Properties predicted by machine learning for real and hypothetical materials (not simulated directly)

Compound, Space group, Functional, Shear modulus [GPa]
Mg2AlGa2Si2, P3m1, ML-PBEsol, 28.6
Ag8Sb, "I4/mmm, No. 139", ML-r2SCAN, 22.4
TiUB4, "Pbam, No. 55", ML-r2SCAN, 203
Cd4BaS5, "P21, No. 4", ML-r2SCAN+rVV10, 15.1
SrLaZnGe3Ir4, "Cmmm, No. 65", ML-r2SCAN, 69
C10H12HgO8, "R3, No. 146", ML-r2SCAN+rVV10, 6.1
BiAgSr2O6, "P21/c, No. 14", ML-r2SCAN, 35.6
GaCdNaS3, "C2221, No. 20", ML-r2SCAN+rVV10, 14.8